ML-r²SCAN+rVV10 gives a-Si0.12C0.7H0.18 (mass density 2.051 g cm⁻³) (remark: a learned potential made the glass) a Young's modulus of 155 GPa.
ML-r²SCAN+rVV10 with HSE06 band edges gives I4/mmm In(101) on P4/nmm LiOH(001) (remark: this method failed a lab check) an electron barrier of 3.1 eV.
ML-r2SCAN meta-GGA gives cubic Y12Co6Ag (Im-3) a phonon-limited resistivity at 300 K of 151 μΩ cm.
ML-r²SCAN+rVV10 gives the BeF2(10-10)/InGaAs2(112) [zincblende (110)] interface (remark: this method failed a lab check) a work of separation of 0.6 J/m².
ML-r2SCAN meta-GGA gives a crystalline Pd3Os electrode on a-ZrO2 (remark: a learned potential made the glass; this method failed a lab check) an effective work function of 4.8 eV.
ML-r2SCAN meta-GGA predicts that Y5Sc3Fe3H3C4 (Cm) has a shear modulus of 46 GPa.
ML-r2SCAN meta-GGA predicts that orthorhombic K2Nb10Pb3O29 (Pccn) (remark: without LO-TO splitting) has a highest zone-center phonon frequency of 962 cm-1.
ML-r2SCAN meta-GGA predicts that amorphous Fe71Ca15Si14 alloy (remark: a learned potential made the glass; the modulus is about 15% above a fully relaxed glass's) has a Young's modulus of 92 GPa.
ML-r2SCAN meta-GGA gives the (10-12) surface of Hf2SbS (P63/mmc) a surface energy of 1.0 J/m2.
ML-r2SCAN meta-GGA predicts that Bi and Mn on each other's sites in ScMnBi2 (Cmcm) (charge: 0) has an energy to exchange two nearby atoms of 1.6 eV.
ML-r²SCAN+D4 predicts that tetragonal As4Se5 (P4/nmm) has a bulk modulus of 26 GPa.
ML-r²SCAN+U gives monoclinic CuZn11Hg12O24 (C2/m) a shear modulus of 20 GPa.
ML-r²SCAN+U gives monoclinic CrMoF7 (P21) a hole mass of 13 m_e.
ML-r²SCAN+rVV10 gives a neutral tellurium vacancy defect in monoclinic CaSnTe2 (Pm) (Te-rich limit) a formation energy of 2.8 eV.
ML-HSE06 + spin-orbit coupling predicts that GaAs0.875Sb0.125/AlAs0.5Sb0.5 on InP(001) (remark: this method failed a lab check) has an electron barrier from the first layer into the second of 0.7 eV.
ML-r2SCAN meta-GGA gives the (001) surface of La5RuSn2 (Pbam) a work function of 2.6 eV.
ML-r²SCAN+rVV10 predicts that a-ZnO-WO3-GeO2 (molar ratio 58:21:21) (remark: a learned potential made the glass) has a Young's modulus of 66 GPa.
ML-r²SCAN+rVV10 gives cubic Li2PtIn (F-43m) an estimated band gap of 0.0 eV.
ML-r2SCAN meta-GGA predicts that a BaV electrode on a-Al2O3 (remark: a learned potential made the glass; this method failed a lab check) has an effective work function of 3.2 eV.
ML-r2SCAN meta-GGA predicts that monoclinic CaCoSbO5 (C2/c) has a formation energy of -2.0 eV/atom.
ML-r2SCAN meta-GGA predicts that tetragonal SrSe3O8 (P42/m) has a static dielectric constant of 10.
ML-r²SCAN with hybrid band edges gives a GaN channel with an a-Be0.9La0.1O1.05 dielectric (remark: a learned potential made the glass; this method failed a lab check) an electron barrier of 2.7 eV.
ML-r²SCAN+D3 predicts that a-As41S34Se19Mg6 (remark: a learned potential made the glass) has a formation energy of -0.1 eV/atom.
an ML model of a dielectric-dependent hybrid + spin-orbit coupling predicts that BaTi0.5Ge0.5O3/Ba0.5Pb0.5TiO3 on LSAT(001) (remark: this method failed a lab check) has an electron barrier from the first layer into the second of -1.1 eV.
an ML model of the study of adsorption in HSE06+D4 (starting from r²SCAN's structures) predicts that a (010)-oriented orthorhombic W3TcSi8 surface (Cmmm) has an adsorption energy of CO by HSE06+D4 of -2.1 eV.
ML-r2SCAN meta-GGA predicts that tetragonal Al2Cu3Ni3 (P4/nmm) has a formation energy of -0.3 eV/atom.
ML-r²SCAN+rVV10 gives the (101) surface of Sb2F7 (P21/m) (from the bulk band edges) an ionization energy of 8.5 eV.
ML-r²SCAN+rVV10 predicts that triclinic C12H32O22Sc2 (P-1) has a bulk modulus of 26 GPa.
ML-r²SCAN+rVV10 predicts that Ag(111) on a ζ-Fe2N-structured W2C(111) substrate (remark: this method failed a lab check) has a work of separation of 2.4 J/m².
ML-r²SCAN+rVV10 with HSE06 band edges predicts that Cd(0001) on a SnO2-terminated cubic perovskite-structured BaSnO3(001) substrate has an electron barrier of -0.2 eV.
ML-HSE06 hybrid DFT predicts that a (010)-oriented monoclinic Na6Ti2O7 surface (P2/c) (from the bulk band edges) has an ionization energy of 5.2 eV.
ML-r2SCAN meta-GGA gives tetragonal barium molybdate(VI) (BaMoO4) (I41/a) an electronic permittivity by r2SCAN of 3.4.